{"formula": "tetragonal Ta₂Se(001) deposited on rhombohedral Bi₂Se₃(0001)", "xc": "ML-r2SCAN+rVV10 with HSE06 band edges", "remark": "this method failed a lab check", "electron injection barrier [eV]": -1.03}
{"formula": "MoNi₁₅Zn₄", "sg": "P4/mmm", "xc": "ML-r2SCAN", "predicted bandgap [eV]": 0.00}
{"formula": "amorphous Hf46Si32Zr11Sr11 oxide", "xc": "ML-r2SCAN with HSE06's shift", "remark": "a learned potential made the glass; this method failed a lab check", "predicted Tauc gap [eV]": 5.68}
{"formula": "Lu contact to AlN(0001)", "xc": "ML-r2SCAN", "interfacial energy σ [J/m2]": -0.20}
{"formula": "Ca2UO5", "sg": "P21", "xc": "ML-r2SCAN", "remark": "without LO-TO splitting", "highest-frequency Γ mode without LO–TO splitting [cm⁻¹]": 752}
{"formula": "Mg₄Sc₇Mn₇As₁₀", "sg": "P6mm", "xc": "ML-r2SCAN", "predicted bandgap [eV]": 0.00}
{"formula": "Ni₆InP", "sg": "R3̄m", "xc": "ML-HSE06", "predicted bandgap [eV]": 0.00}
{"formula": "Sr(001) on YF3(010) (β-YF3 structure)", "xc": "ML-r2SCAN+rVV10", "remark": "this method failed a lab check", "interfacial work of separation [J/m2]": 0.45}